formula, symmetry, system, theory, remark, result
Cd3SrHf2N6, P2, -, ML-r²SCAN, -, plasma frequency 2.02 eV
Ca2InRuO6(100), No. 14, -, ML-r2SCAN+D4, -, ionization energy 5.56 eV
tantalum (111)/bismuth selenide monolayer, -, -, ML-r2SCAN+rVV10 with HSE06 band edges, this method failed a lab check, electron barrier -0.42 eV
PbO bilayer, -, -, ML-r2SCAN+rVV10, this method failed a lab check, work of separation 0.352 J/m²
Ca6UCu6Te10S2, No. 5, carriers: holes, "ML-HSE06 with spin-orbit coupling where it matters, averaged at 300 K, over all directions", -, mean hole mass in HSE06 0.93 mₑ
TiP2TeSe5, No. 9, -, ML-HSE06, -, estimated band gap 1.51 eV
crystalline Ti3AlC4–amorphous silica interface, -, -, ML-r²SCAN, a learned potential made the glass; this method failed a lab check, effective work function 3.65 eV
melt-quenched amorphous zirconium lanthanum oxide (La/(Zr+La) = 0.12), -, -, ML-r2SCAN+rVV10, a learned potential made the glass, formation energy -3.69 eV/atom